ML-HSE06 with spin–orbit coupling gives the junction between GaAsSb (25% Sb) and InAlP (81.25% In), coherently strained to (001)-oriented GaAs (remark: this method failed a lab check) a hole barrier from GaAs₀.₇₅Sb₀.₂₅ into In₀.₈₁₂₅Al₀.₁₈₇₅P of 0.84 eV. ML-HSE06 with spin–orbit coupling predicts that In0.8125Ga0.1875As/MgSe0.9375Te0.0625 on GaAs(001) (remark: this method failed a lab check) has a hole barrier from In₀.₈₁₂₅Ga₀.₁₈₇₅As into MgSe₀.₉₃₇₅Te₀.₀₆₂₅ of 1.58 eV. ML-HSE06 with spin–orbit coupling predicts that the junction between InP and Zn₀.₇₅Mg₀.₂₅S₀.₂₅Se₀.₇₅, coherently strained to (001)-oriented InP (remark: this method failed a lab check) has a hole barrier from InP into Zn₀.₇₅Mg₀.₂₅S₀.₂₅Se₀.₇₅ of 0.55 eV. ML-HSE06 with spin–orbit coupling predicts that the junction between ZnCdSe (43.75% Zn) and Al₀.₄₃₇₅Ga₀.₅₆₂₅As₀.₇₅P₀.₂₅, coherently strained to (001)-oriented In₀.₃₇₅Al₀.₆₂₅As (remark: this method failed a lab check) has a hole barrier from Zn₀.₄₃₇₅Cd₀.₅₆₂₅Se into Al₀.₄₃₇₅Ga₀.₅₆₂₅As₀.₇₅P₀.₂₅ of -0.67 eV. ML-HSE06 with spin–orbit coupling gives In0.4375Al0.5625As0.25P0.75/In0.625Ga0.375P on GaAs(001) (remark: this method failed a lab check) a hole barrier from In₀.₄₃₇₅Al₀.₅₆₂₅As₀.₂₅P₀.₇₅ into In₀.₆₂₅Ga₀.₃₇₅P of -0.18 eV. ML-HSE06 with spin–orbit coupling predicts that the junction between CdSTe (25% Te) and InGaP (68.75% In), coherently strained to (001)-oriented InP (remark: this method failed a lab check) has a hole barrier from CdS₀.₇₅Te₀.₂₅ into In₀.₆₈₇₅Ga₀.₃₁₂₅P of -0.25 eV. ML-HSE06 with spin–orbit coupling predicts that Al0.5Ga0.5As/Al0.375Ga0.625P on GaAs(001) (remark: this method failed a lab check) has a hole barrier from Al₀.₅Ga₀.₅As into Al₀.₃₇₅Ga₀.₆₂₅P of 0.23 eV. ML-HSE06 with spin–orbit coupling predicts that the junction between InP and ZnCdSe (50% Zn), coherently strained to (110)-oriented GaSb (remark: this method failed a lab check) has a hole barrier from InP into Zn₀.₅Cd₀.₅Se of 0.44 eV. ML-HSE06 with spin–orbit coupling predicts that the junction between In₀.₆₂₅Ga₀.₃₇₅As₀.₈₇₅Sb₀.₁₂₅ and InGaSb (56.25% In), coherently strained to (001)-oriented In₀.₁₈₇₅Al₀.₈₁₂₅Sb (remark: this method failed a lab check) has a hole barrier from In₀.₆₂₅Ga₀.₃₇₅As₀.₈₇₅Sb₀.₁₂₅ into In₀.₅₆₂₅Ga₀.₄₃₇₅Sb of -0.33 eV. ML-HSE06 with spin–orbit coupling predicts that the junction between In₀.₃₇₅Al₀.₃₇₅Ga₀.₂₅As and In₀.₁₂₅Al₀.₀₆₂₅Ga₀.₈₁₂₅Sb, coherently strained to (001)-oriented In₀.₈₁₂₅Al₀.₁₈₇₅As (remark: this method failed a lab check) has a hole barrier from In₀.₃₇₅Al₀.₃₇₅Ga₀.₂₅As into In₀.₁₂₅Al₀.₀₆₂₅Ga₀.₈₁₂₅Sb of -0.80 eV. ML-HSE06 with spin–orbit coupling predicts that the junction between AlGaN (56.25% Al) and Mg₀.₃₁₂₅Cd₀.₀₆₂₅Zn₀.₆₂₅O, coherently strained to (0001)-oriented In₀.₁₈₇₅Ga₀.₈₁₂₅N (remark: this method failed a lab check) has a hole barrier from Al₀.₅₆₂₅Ga₀.₄₃₇₅N into Mg₀.₃₁₂₅Cd₀.₀₆₂₅Zn₀.₆₂₅O of 0.01 eV. ML-HSE06 with spin–orbit coupling gives the junction between In₀.₁₈₇₅Al₀.₈₁₂₅As₀.₁₂₅Sb₀.₈₇₅ and AlAsSb (93.75% Sb), coherently strained to (001)-oriented InP (remark: this method failed a lab check) a hole barrier from In₀.₁₈₇₅Al₀.₈₁₂₅As₀.₁₂₅Sb₀.₈₇₅ into AlAs₀.₀₆₂₅Sb₀.₉₃₇₅ of 0.10 eV.